ML-DFT-r2SCAN gives tetragonal ordered Mg₀.₅Cd₀.₅S (No. 122) (at 300 K) a lattice thermal conductivity κl in the absence of isotopic disorder of 8.3 W/m·K.

ML-DFT-r2SCAN gives trigonal Zr₂CH (No. 156) an orientation-averaged linear expansion coefficient α(300 K) of 6.5 ppm/K.

ML-r2SCAN+rVV10 gives tetragonal Mg₃CaTe₄ (No. 90) a hole effective mass mp* of 0.93 m_e.

ML-r2SCAN+rVV10 predicts that amorphous Bi29Ge24S37Se10 (remark: a learned potential made the glass) has a formation energy E_f of -0.17 eV atom⁻¹.

ML-r2SCAN with HSE06's shift predicts that a-Ge–Si–Te–Se (10 at.% Ge, 26 at.% Si, 24 at.% Te and 40 at.% Se) (remark: a learned potential made the glass; this method failed a lab check) has an estimated Eg (Tauc) of 1.46 eV.

ML-DFT-r2SCAN gives the monoclinic MgGeS₃ (20-1) surface (No. 12) (from the bulk band edges) a VBM depth below vacuum of 6.46 eV.

ML-r2SCAN with HSE06 band edges gives Pd replacing N (Pd_N) in chalcopyrite BeGeN₂ (remark: further charges may be stable) a (+1/0) thermodynamic transition level above the valence band edge of 2.03 eV.

ML-r2SCAN+rVV10 gives a perovskite CaSnO₃(100)/orthorhombic CaAg(010) stack (remark: this method failed a lab check) a W_sep of 2.12 J/m².

ML-r2SCAN+rVV10 predicts that monolayer Bi₂Te₃ supported on Pb(100) has an unrelaxed work of adhesion of 0.39 J/m².

ML-r2SCAN+rVV10 gives orthorhombic BeCdTe₂ (No. 33) an estimated band gap of 2.28 eV.

ML-DFT-r2SCAN gives a neutral missing Cu atom (v_Cu) in monoclinic Cu₄Pt₇Fe (No. 12) (Cu-rich) an E_f of 1.11 eV.

ML-r2SCAN+rVV10 gives amorphous Sb18Ge23Te48Se11 (remark: a learned potential made the glass) a Young's modulus of elasticity of 22.4 GPa.

an ML model of a dielectric-dependent hybrid+SOC predicts that BiScO3/NaTa0.5Sb0.5O3 on PbSnO3(001) (remark: this method failed a lab check) has a VBM of BiScO₃ relative to NaTa₀.₅Sb₀.₅O₃ of 0.98 eV.

an ML model of a dielectric-dependent hybrid+SOC gives the Pb₀.₅Ba₀.₅TiO₃/NaNbO₃ interface on a (001) GdScO₃ substrate (remark: this method failed a lab check) a CBM of NaNbO₃ relative to Ba₀.₅Pb₀.₅TiO₃ of -0.16 eV.

ML-DFT-PBEsol predicts that the orthorhombic CdHf (010) surface (No. 63) has a WF of 4.26 eV.

ML-r2SCAN with HSE06's shift predicts that a-Si-Ge-O (cation ratio Si:Ge = 88:12) (remark: a learned potential made the glass; this method failed a lab check) has an estimated Eg (Tauc) of 6.48 eV.

ML-r2SCAN on a learned potential's paths gives Cu migration by the vacancy mechanism in CuO (P63mc) (charge: 2, path: the easiest) an Em of 0.64 eV.

ML-DFT-r2SCAN predicts that the crystalline Ta₃ZrC₄/a-Al₂O₃ interface (remark: a learned potential made the glass; this method failed a lab check) has an effective work function of the metal on the dielectric of 3.80 eV.

ML-HSE06+SOC predicts that the Ga₀.₅₆₂₅In₀.₄₃₇₅Sb/AlP₀.₄₃₇₅As₀.₅₆₂₅ interface on a (001) In₀.₁₂₅Ga₀.₈₇₅P substrate (remark: this method failed a lab check) has a VBM of In₀.₄₃₇₅Ga₀.₅₆₂₅Sb relative to AlAs₀.₅₆₂₅P₀.₄₃₇₅ of 2.13 eV.

ML-DFT-HSE06 gives monoclinic CuNb₄Ge₄ (No. 12) an estimated band gap of 0.00 eV.

ML-DFT-HSE06 predicts that orthorhombic Li₆O₂Te (No. 62) has a high-frequency relative permittivity of 4.00.

an ML model of the study of adsorption in HSE06 (starting from r2SCAN's structures) gives the orthorhombic Ti₂NiGe (110) surface (No. 63) a H adsorption energy (HSE06) of -0.91 eV.

ML-DFT-r2SCAN gives rhombohedral ordered Ba₀.₂₅Ca₀.₇₅O (No. 166) a static dielectric constant κ of 20.7.

ML-DFT-r2SCAN predicts that ScRh/O-terminated diamond(100) has an energy per unit interface area of -5.88 J/m².